Learned estimates of DFT results for known or invented materials.

When a TaN(100) contact to PdS$_{2}$ monolayer is calculated with ML-r2SCAN+rVV10, the unrelaxed W$_{sep}$ is 3.94 J/m².
We ran ML-r2SCAN+rVV10 on a PdTe$_{2}$ contact to SnSe monolayer and found that its unrelaxed W$_{sep}$ is 0.43 J/m².
We ran ML-r2SCAN+rVV10 on monolayer PtTe2 on ZrTe2 and found that its unrelaxed W$_{sep}$ is 0.26 J/m².
When a Ni(100) contact to antimonene monolayer is calculated with ML-r2SCAN+rVV10, the unrelaxed W$_{sep}$ is 1.97 J/m².
We ran ML-r2SCAN+rVV10 on monolayer PdSe2 on HfN(100) and found that its unrelaxed W$_{sep}$ is 3.71 J/m².
We ran ML-r2SCAN+rVV10 on a Cu(110) contact to WSe$_{2}$ monolayer and found that its unrelaxed W$_{sep}$ is 0.89 J/m².
When an Ir(110) contact to ZrSe$_{3}$ monolayer is calculated with ML-r2SCAN+rVV10, the unrelaxed W$_{sep}$ is 2.65 J/m².
We ran ML-r2SCAN+rVV10 on a Bi(01$\bar{1}$2) contact to antimonene monolayer and found that its unrelaxed W$_{sep}$ is 0.34 J/m².
We ran ML-r2SCAN+rVV10 on monolayer HfS2 on Ni(110) and found that its unrelaxed W$_{sep}$ is 1.80 J/m².
We ran ML-r2SCAN+rVV10 on an AuAl$_{2}$(111) contact to MoSSe monolayer (S side down) and found that its unrelaxed W$_{sep}$ is 0.76 J/m².
We ran ML-r2SCAN+rVV10 on an Ag(100) contact to ZrS$_{3}$ monolayer and found that its unrelaxed W$_{sep}$ is 0.77 J/m².
When a VTe$_{2}$ contact to ZrSe$_{2}$ monolayer is calculated with ML-r2SCAN+rVV10, the unrelaxed W$_{sep}$ is 0.28 J/m².